Machine-learning estimates, not calculations

ML-estimated HSE06 gives a Sb_Ga substitution paired with a Cu_i interstitial in β-Ga2O3 in C2/m a neutral-state association energy of 0.34 eV.